rock-salt CdO, Nd-on-Cd substitution (Nd(Cd))
functional: ML-hybrid DFT (HSE06)
remark: further charges may be stable; 4f levels left out
(+1/0) thermodynamic transition level above the valence band edge: 0.9 eV

orthorhombic Bi₂O₂S(021)/trigonal Sm₂O₂S(0001) stack
functional: ML-r2SCAN+rVV10 with HSE06 band edges
remark: 4f levels left out
valence band offset (Bi₂O₂S relative to Sm₂O₂S): 0.5 eV

melt-quenched amorphous As₁₉Te₃₀Se₂₅S₂₆
functional: ML-r2SCAN with HSE06's shift
remark: a learned potential made the glass; this method failed a lab check
estimated Tauc bandgap Eg: 1.0 eV

Cu₂O(111) (cuprite type) with a Co(0001) overlayer
functional: ML-r2SCAN+rVV10 with HSE06 band edges
n-SBH: 0.9 eV